Learned estimates of DFT results for real and hypothetical materials (not first-principles results)

LiAuS (space group Cmcm), Li vacancy | ML-r2SCAN+rVV10 with HSE06 band edges (remark: further charges may be stable) | acceptor level (0/-) above E_v 0.10 eV
zinc tetraphosphide (ZnP4) (space group #92), N_P center | ML-HSE06 hybrid DFT (remark: further charges may be stable) | acceptor level (0/-) above E_v 1.37 eV
Ba4In2Te2Se5 (space group #127), Zn_In center | ML-DD-RSH-CAM (remark: further charges may be stable) | acceptor level (0/-) above E_v 0.49 eV
barium orthogermanate (Ba2GeO4) (space group #14), K_Ba center | ML-r2SCAN with HSE06 band edges (remark: further charges may be stable) | acceptor level (0/-) above E_v 1.25 eV